A fitted model's guesses (not calculations):

MoCu₂Se₄ (2L) was studied in ML-r²SCAN+rVV10 (remark: this method failed a lab check), where its work of separation W_sep equals 0.316 J/m2. Within ML-r²SCAN+rVV10, Sb₂AsS₂ (2L) (remark: this method failed a lab check) is found to have a work of separation W_sep of 0.388 J/m2.